{"formula": "YMn2IrB2", "sg": "P6422", "xc": "ML-r²SCAN", "maximum local moment m_max [μB]": 3.02}
{"formula": "Hf9MnFe2B12", "sg": "C2/m", "xc": "ML-r²SCAN", "maximum local moment m_max [μB]": 2.68}